None of the values below was calculated or measured; each is a machine-learned estimate of what the named method would yield. Some random noise has been added.

The association energy (energy released on pairing, with all species neutral) for an added S atom on top of the layer and Na at a site normally held by Te side by side in monolayer MoTe2, according to surrogate HSE06, is 3.31 eV.
Note on a vacancy on the Si sublattice and the Mo_Zr substitutional defect on neighbouring sites in ZrSiO4: pair binding strength (energy by which the neutral pair lies below its separate neutral constituents) with surrogate HSE06 is about 4.1 eV.
Result for a defect pair in tetragonal SrTiO3 with the Al interstitial next to the Mn-on-Ti substitution, surrogate HSE06 level, neutral binding energy (referenced to the two isolated neutral defects, positive if pairing is favoured): 3.9 eV.
Property: defect-defect binding energy; system: the nearest-neighbour pair of the Bi_B substitutional defect and a single Si atom replacing N in cubic BN (remark: all defects neutral); surrogate HSE06 value: about 4.5 eV.
As for Te at a site normally held by O and the Au_i defect on neighbouring sites in SnO, the pairing energy (isolated neutral defects minus neutral pair, positive if bound) with surrogate HSE06 comes out at 0.1 eV.
At the surrogate HSE06 level, the binding energy (neutral pair relative to its separate neutral parts, positive if bound) for the nearest-neighbour pair of the Nb interstitial and O occupying one S site in bulk 2H-MoS2 is about 1.1 eV.
Property: pair stabilization energy (energy saved by combining two neutral defects into a neutral complex); system: a single Pd atom replacing Ga in the first coordination shell of a vacant Ga site in Ga2O3; surrogate HSE06 value: 1.4 eV.
In the surrogate HSE06 description of the O interstitial directly beside a single N atom replacing As in GaAs, the pair binding strength (energy by which the neutral pair lies below its separate neutral constituents) is 1.09 eV.
Surrogate HSE06 neutral-pair binding energy for a defect pair in ZnS with C on the Zn sublattice next to Bi occupying one S site: about 3.9 eV.
Entry for the 1NN complex of a single Se atom replacing O with a single Fe interstitial in θ-Al2O3 (remark: all defects neutral): surrogate HSE06 binding energy = -0.5 eV.
With the surrogate HSE06 functional, the pair stabilization energy (energy saved by combining two neutral defects into a neutral complex) for the nearest-neighbour pair of the Ni_Zn substitutional defect and the Cl_S substitutional defect in zinc-blende ZnS works out to about 1.6 eV.
Turning to the nearest-neighbour configuration of La substituting for Ti and a single Ba atom replacing Sr in SrTiO3, the surrogate HSE06 defect-pair binding energy (all species neutral, positive for attraction) amounts to 0.7 eV.
In the case of the nearest-neighbour configuration of Be occupying one Si site and a vacant Si site in α-quartz SiO2, the pair binding strength (energy by which the neutral pair lies below its separate neutral constituents) from surrogate HSE06 is about 2.72 eV.
With exchange and correlation described by surrogate HSE06, the pair binding energy for the first-neighbour pair formed by one Si atom in place of a host O atom and a vacancy on the Cu sublattice in cuprite Cu2O (remark: all defects neutral) is 1.47 eV.
